Compound	Symmetry	Case	Method	Remark	Result
LiB2C2	P-3m1, No. 164	-	ML-r2SCAN	-	estimated band-gap energy 0.0 eV
RuFeMgSi	F-43m, No. 216	(1 1 1)-oriented surface	ML-r2SCAN	-	surface energy σ 1.3 J m-2
a-PTaO4 in contact with single-layer MoS2	-	-	ML-r2SCAN with hybrid band edges	a learned potential made the glass; this method failed a lab check	conduction-band offset ΔEc (PTaO4 relative to MoS2) 1.3 eV
Ag4Mg8Ba	I4/mmm, No. 139	-	ML-r2SCAN	-	estimated band-gap energy 0.0 eV
Zr2Ni2Sn	P4/mbm	(310) surface	ML-r2SCAN	-	E_vac − EF 4.0 eV
2L-ZrS5	-	-	ML-r2SCAN+rVV10	this method failed a lab check	energy per unit area required to separate the layers 0.27 J m-2
glassy Ge46S44Ga10	-	-	ML-r2SCAN+D3	a learned potential made the glass	estimated Eg excluding tail states 1.5 eV
junction between β-Al0.5In0.25Ga1.25O3 and β-(Al0.25Ga0.75)2O3, coherently strained to (001)-oriented β-AlIn0.25Ga0.75O3	-	-	an ML model of a dielectric-dependent hybrid + SOC	this method failed a lab check	valence band offset of β-Al0.5In0.25Ga1.25O3 with respect to β-Al0.5Ga1.5O3 0.0 eV